Estimated by a model fitted to DFT

Q: What does estimated r2SCAN+rVV10 give for NbGa$_3$(001) on top of ScSi(010)?
A: The work of separation W$_{sep}$ is 2.3 J m-2.